Estimates, from a fitted model

For each compound: ML-estimated elastic stiffness c_12 [gigapascals]; ML-estimated melting point [kelvin]
Co0.99Pt0.01 is 160 1743
Sc21Fe8Bi7P12 is 62 1661
Ta0.29Mn2.71 is 59 1679
LiAlF4 is 45 985
Ni0.98Ag0.02 is 150 1672
TiGaN2 is 150 2034
Mg0.24Zn0.76O is 110 2140
Ca0.5Sr0.5MgC2O6 is 80 1255
La1.47Sr0.53CuO4 is 90 1868
Sr0.82Zr0.18 [P6_3/mmc] is 13 944
KMgCl3 [Pm-3m] is 19 880
CdPd7 is 150 1620
Cs0.2Li0.8F is 23 941
Pd0.74Rh0.26 is 180 1746
silver hexafluorophosphate is 18 418
V1.8Nb0.2Al20.2 is 56 1131